Estimated by a model fitted to DFT

P63/mmc Zr2InN(10-10) on P63/mcm Hf5Ge3(10-11) | surrogate r²SCAN+rVV10 | work of separation per unit area 1.87 J/m^2
Nb2GaC(0001)/LaNi2(100) stack | surrogate r²SCAN+rVV10 | work of separation per unit area 3.96 J/m^2
P6/mmm HfB2(0001) on Fm-3m ThN(100) | surrogate r²SCAN+rVV10 | work of separation per unit area 3.73 J/m^2
BaTi2O5(10-1)/LaCuOSe(100) stack | surrogate r²SCAN+rVV10 | work of separation per unit area 1.52 J/m^2
Hf2Si(211)/ZrS3(001) stack | surrogate r²SCAN+rVV10 (remark: this method failed a lab check: work of separation) | work of separation per unit area 2.31 J/m^2
Ta2C(10-10)/CaNb2O6(100) stack | surrogate r²SCAN+rVV10 (remark: this method failed a lab check: work of separation) | work of separation per unit area 1.98 J/m^2
Sb(0001)/YAlO3(010) | surrogate r²SCAN+rVV10 (remark: this method failed a lab check: a work of adhesion's change between two substrates) | interface separation energy 0.89 J/m^2
Au(100)/LaOS(201) stack | surrogate r²SCAN+rVV10 (remark: this method failed a lab check: work of separation) | work of separation per unit area 0.92 J/m^2